Predictions of a model fitted to DFT for possibly hypothetical materials (not first-principles results):

Calculations on Sn4FeRh3 [Pm, monoclinic] with ML-r2SCAN meta-GGA yield an elastic constant (C33) of 181 GPa.

With ML-r2SCAN meta-GGA, we obtain for Ta3TiC4 [I4/mmm, tetragonal] an elastic constant (C33) of 625 GPa.

Calculations on Nb3HfS8 [R-3m, rhombohedral] with ML-r²SCAN+rVV10 yield an elastic constant (C33) of 39 GPa.

With ML-r2SCAN meta-GGA, we obtain for Li2GeO3 (lithium metagermanate) [Cmc2_1, orthorhombic] an elastic constant (C33) of 158 GPa.

Calculations on Fe2Ca2CAs2 [C2/m, monoclinic] with ML-r2SCAN meta-GGA yield an elastic constant (C33) of 109 GPa.

With ML-r²SCAN+U, we obtain for Ba4ZnCo6CuP2O20 [P-1] an elastic constant (C33) of 137 GPa.

With ML-r²SCAN+rVV10, we obtain for HfTe3 [P21/m] an elastic constant (C33) of 44 GPa.

Calculations on Mg2RaP2 [P-3m1, trigonal] with ML-r2SCAN meta-GGA yield an elastic constant (C33) of 99 GPa.

With ML-r2SCAN meta-GGA, we obtain for Mg2SrS6 [C2/m, monoclinic] an elastic constant (C33) of 77 GPa.

Calculations on Al3WZr2 [R-3m, rhombohedral] with ML-r2SCAN meta-GGA yield an elastic constant (C33) of 280 GPa.

Calculations on SnNiSr [P4/nmm, tetragonal] with ML-r2SCAN meta-GGA yield an elastic constant (C33) of 64 GPa.

Calculations on Si4MoRu3 [Pmmm, orthorhombic] with ML-r2SCAN meta-GGA yield an elastic constant (C33) of 466 GPa.

Calculations on Fe6NiHf2 [C2/m, monoclinic] with ML-r2SCAN meta-GGA yield an elastic constant (C33) of 273 GPa.

With ML-r²SCAN+rVV10, we obtain for C14H8N6Zn2 [C2/c] an elastic constant (C33) of 26 GPa.

With ML-r2SCAN meta-GGA, we obtain for Cr14ZnSi [P4/mmm] an elastic constant (C33) of 239 GPa.

With ML-r²SCAN+rVV10, we obtain for Ca2MgSbAs [P4mm, tetragonal] an elastic constant (C33) of 67 GPa.

With ML-r2SCAN meta-GGA, we obtain for CaHf21Nb7In15Sn4 [P4/mmm] an elastic constant (C33) of 152 GPa.

Calculations on LaMg2Ir2 [I4/mmm] with ML-r2SCAN meta-GGA yield an elastic constant (C33) of 142 GPa.

Calculations on PtSnSe4 [P-6m2, hexagonal] with ML-r²SCAN+rVV10 yield an elastic constant (C33) of 23 GPa.

Calculations on YAgAuGe2 [I-4m2] with ML-r2SCAN meta-GGA yield an elastic constant (C33) of 162 GPa.

With ML-r2SCAN meta-GGA, we obtain for NbLaBa2O6 [P2_1/c, monoclinic] an elastic constant (C33) of 213 GPa.

Calculations on Ti12CuSn3 [Pmmm] with ML-r2SCAN meta-GGA yield an elastic constant (C33) of 194 GPa.

Calculations on Zn3Hg4MgS8 [P-4, tetragonal] with ML-r²SCAN+rVV10 yield an elastic constant (C33) of 82 GPa.

Calculations on HfPtSn [P2/m] with ML-r2SCAN meta-GGA yield an elastic constant (C33) of 225 GPa.

Calculations on AlGaNiAg [P4mm, tetragonal] with ML-r2SCAN meta-GGA yield an elastic constant (C33) of 153 GPa.

With ML-r2SCAN meta-GGA, we obtain for Rh6VTi [P4/mmm, tetragonal] an elastic constant (C33) of 413 GPa.

With ML-r²SCAN+rVV10, we obtain for C10H12INO6S [P1] an elastic constant (C33) of 26 GPa.

Calculations on Ag4Re2Cu2Ga3PuI18 [P-1, triclinic] with ML-r2SCAN meta-GGA yield an elastic constant (C33) of 26 GPa.

Calculations on Pb6Zn6La [P6/mmm, hexagonal] with ML-r2SCAN meta-GGA yield an elastic constant (C33) of 85 GPa.

With ML-r²SCAN+rVV10, we obtain for Bi4TeMg7 [C2/m, monoclinic] an elastic constant (C33) of 57 GPa.

Calculations on La2Co3TiP4 [P-4m2] with ML-r2SCAN meta-GGA yield an elastic constant (C33) of 199 GPa.

Calculations on Au10Ga6Zr10Ca5C4 [R-3m, rhombohedral] with ML-r2SCAN meta-GGA yield an elastic constant (C33) of 166 GPa.